Rough figures, taken from calculations and perturbed at random

## wurtzite BeO, (Hᵢ + B_Be) complex
approximate HSE06 hybrid DFT results
complex binding energy for (B_Be–Hᵢ)× formed from B_Be• + Hᵢ′ (energy released on pairing): 1.67 eV

## monoclinic HfO₂ [P2₁/c, No. 14], (Sc_Hf + Lu_Hf) complex
approximate HSE06 hybrid DFT results
complex binding energy for (Lu_Hf–Sc_Hf)′′ formed from Lu_Hf′ + Sc_Hf′ (energy released on pairing): -0.03 eV

## HfZrO4 [Pc], La on Zr's site next to Sr on Hf's site, an ordered alloy
approximate HSE06 hybrid DFT results
complex binding energy for (La_Zr–Sr_Hf)× formed from La_Zr× + Sr_Hf× (energy released on pairing): 0.12 eV

## monoclinic ZrO₂, (Fᵢ + Cl_O) complex
approximate HSE06 hybrid DFT results
(0/+2) transition level above the valence band: 1.43 eV

## diamond cubic Si [Fd-3m], Au on Si's site next to Ge on Si's site
approximate HSE06 hybrid DFT results
complex binding energy for (Au_Si–Ge_Si)× formed from Au_Si× + Ge_Si× (energy released on pairing): 0.04 eV

## 4H-SiC [P63mc], vacancy of C next to a vacancy of C
approximate HSE06 hybrid DFT results
complex binding energy for p-type limit, E_F = E_v (energy released on pairing): -1.61 eV

## wurtzite GaN [P6₃mc, No. 186], (Li_Ga + As_N) complex
approximate HSE06 hybrid DFT results
remark: As_N–Li_Ga can rearrange into a lower defect
complex binding energy for neutral defects (energy released on pairing): 2.03 eV

## α-SnO [P4/nmm, No. 129], (V_O + Y_Sn) complex
approximate HSE06 hybrid DFT results
remark: Y_Sn–v_O(+1) has rearranged away from the named sites
complex binding energy for (Y_Sn–V_O)• formed from Y_Sn• + V_O× (energy released on pairing): 0.08 eV

## c-BN, (Hᵢ + V_N) complex
approximate HSE06 hybrid DFT results
remark: v_N–H_i can rearrange into a lower defect; v_N can rearrange into a lower defect
complex binding energy for neutral defects (energy released on pairing): 5.32 eV

## wurtzite AlN [P6₃mc, No. 186], (Hf_Al + Ga_Al) complex
approximate HSE06 hybrid DFT results
complex binding energy for n-type limit, E_F = E_c (energy released on pairing): 0.41 eV

## 2H-MoS₂ [P6₃/mmc, No. 194], (Hᵢ + Se_S) complex
approximate HSE06 hybrid DFT results
complex binding energy for n-type limit, E_F = E_c (energy released on pairing): 0 eV

## rutile SnO2 [P42/mnm], Ga on Sn's site next to Nb on Sn's site
approximate HSE06 hybrid DFT results
complex binding energy for (Ga_Sn–Nb_Sn)• formed from Ga_Sn× + Nb_Sn• (energy released on pairing): -0.11 eV